Estimates for ideal, clean interfaces

Formula & Functional & Remark & W_sep [J/m^2] \\
\hline
orthorhombic RuSb₂(010) deposited on trigonal SrMg₂N₂(0001) & ML-r²SCAN+rVV10 & - & 0.7 \\
antifluorite K₂Te(111) deposited on trigonal CuScS₂(11-20) & ML-r²SCAN+rVV10 & - & 0.4 \\
cubic CeO₂(110) deposited on cubic RbI(100) & ML-r²SCAN+rVV10 & - & 0.3 \\
hexagonal NiAs(10-10) deposited on MgCu2-type YNi₂(111) & ML-r²SCAN+rVV10 & - & 3.2 \\
orthorhombic FeAl₆(100) deposited on orthorhombic BaAu₂P₄(001) & ML-r²SCAN+rVV10 & this method failed a lab check: work of separation & 2 \\
1:2 ordered perovskite Ba₃MgNb₂O₉(0001) deposited on tetragonal YPO₄(110) & ML-r²SCAN+rVV10 & - & 1.2 \\
I-42d CdSnP2(100) on I-42d MgGeAs2(001) & ML-r²SCAN+rVV10 & - & 1.4 \\
hexagonal Ru(0001) deposited on tetragonal Mo₅Si₃(100) & ML-r²SCAN+rVV10 & - & 4.9 \\